Compound, Space group, Functional, Result
SnZrMg2N4, "P42/n, #86", ML-r2SCAN shifted to the HSE06 gap, real refractive index (589 nm) 2.4
Ti9Zr3N2O2, "P21/c, #14", ML-r2SCAN meta-GGA, energy of the lowest plasmon mode 15 eV
Cr4Ni5Sb2Rh5, "P63/mmc, #194", ML-r2SCAN meta-GGA, Fermi-level density of states 0.9 per eV per atom
Ga3Ag4Zn2, C2/m, ML-r2SCAN meta-GGA, "ε″ (interband, 2 eV) 19"